# A fitted model's guesses

[ML-r²SCAN] IrRh7 in Fm-3m: ρλ = 5.22 ×10⁻¹⁶ Ω m²
[ML-r²SCAN] Nb4RuIr3 in Fmmm: ρλ = 6.45 ×10⁻¹⁶ Ω m²
[ML-r²SCAN+rVV10] Cd2CuHfSe5 in Cmc21: ρλ = 48.1 ×10⁻¹⁶ Ω m²
[ML-r²SCAN] Mg2AgAu9 in P4/mmm: ρλ = 10.5 ×10⁻¹⁶ Ω m²
[ML-r²SCAN] FeNiRu12 in Amm2: ρλ = 11.1 ×10⁻¹⁶ Ω m²
[ML-r²SCAN] TmPtSi in P-6m2: ρλ = 12.7 ×10⁻¹⁶ Ω m²
[ML-r²SCAN] RhPtZrGa in F-43m: ρλ = 11.8 ×10⁻¹⁶ Ω m²
[ML-r²SCAN] PdAu2Zn in P4/mmm: ρλ = 20.0 ×10⁻¹⁶ Ω m²